Estimated by a model fitted to DFT

* bixbyite In2O3 in Ia-3, cubic, phosphorus-for-indium substitution neighboring the vanadium interstitial: ML-predicted HSE06 (remark: shallow levels aren't counted) (+5/+3) transition level above the valence band 1.39 eV
* theta-Al2O3, Cr(i)-Ni(i) pair: surrogate HSE06 pair binding energy (> 0 is attractive) for (Cr(i)–Ni(i))⁺¹ formed from Cr(i)⁺¹ + Ni(i)⁰ 0.54 eV
* zinc-blende GaAs in F-43m, O on As's site next to interstitial vanadium (V, which isn't a vacancy): ML-estimated HSE06 pair binding energy (> 0 is attractive) for neutral defects 1.52 eV
* zinc oxide ZnO, In(i) migration, singly positive: ML-estimated HSE06 migration barrier 0.79 eV
* sinoite (Si2N2O), Cl(O)-Li(i) pair: ML-HSE06 (remark: shallow levels aren't counted) (+2/0) transition level above the valence band 3.47 eV
* C-type Y2O3, Be(Y)-La(Y) pair: ML-estimated HSE06 pair binding energy (> 0 is attractive) for (Be(Y)–La(Y))⁻² formed from Be(Y)⁻² + La(Y)⁰ 0.29 eV
* ordered Hf0.5Zr0.5O2 in Pc, monoclinic, Ba(Zr)-Ta(Hf) pair, atomically ordered alloy: surrogate HSE06 (remark: shallow levels aren't counted) (−4/−5) transition level above the valence band 5.38 eV
* 3C-SiC in F-43m, B on C's site next to interstitial vanadium (V, which isn't a vacancy): ML-HSE06 pair binding energy (> 0 is attractive) for (B(C)–vanadium(i))⁺² formed from B(C)⁰ + vanadium(i)⁺² 2.39 eV
* monoclinic ZrO2 in P21/c, B on Zr's site next to interstitial K: surrogate HSE06 pair binding energy (> 0 is attractive) for (B(Zr)–K(i))⁺¹ formed from B(Zr)⁰ + K(i)⁺¹ 1.11 eV
* aluminum nitride AlN, Si(N)-Zn(Al) pair: ML-HSE06 pair binding energy (> 0 is attractive) for (Si(N)–Zn(Al))⁰ formed from Si(N)⁺¹ + Zn(Al)⁻¹ 1.2 eV
* zircon-type HfSiO4, Nb(Si)-Zr(Si) pair: ML-estimated HSE06 (remark: shallow levels aren't counted) (+2/+1) double donor level above the valence band 0.05 eV
* monoclinic HfO2, Be(Hf)-N(O) pair: surrogate HSE06 (remark: shallow levels aren't counted) (+5/+3) transition level above the valence band 0.5 eV